Estimates, from a fitted model

# ML-estimated thermal conductivity [W/m·K]; ML-estimated Debye temperature θ_D [K]; ML-estimated atomic volume [Å³ per atom]; ML-estimated Young's modulus [GPa]
tungsten diiodide (WI2) 1.88 114 33 28
GdTa3O9 2.35 442 12.3 230
CrBi 10.9 204 22 78
Nb6GeBi5Te3S12 0.89 213 23 72
Na4Sn3Pt2Se9O30 1.69 276 14.4 54
InAs0.25Sb0.75 6.2 214 33 58
SiOsS 18.5 440 15.1 290
Li10Mg4Ge4S17 3.71 358 20 47